crystal	space group	functional	spectral reflectance R(λ) at 650 nm [%]
Zr5Pb3O	P63/mcm	ML-DFT-r2SCAN	48.4